Machine-learning estimates, not calculations

[ML-estimated HSE06] wurtzite GaN, Ca on Ga's site next to Si on N's site: binding energy associated with Ca_Ga(-1) + Si_N(-1) → Ca_Ga–Si_N(-2) = -0.91 eV
[ML-HSE06] germanium, B on Ge's site next to interstitial F: complex binding energy, B_Ge(-1) + F_i(+1) → B_Ge–F_i(0) = 0.72 eV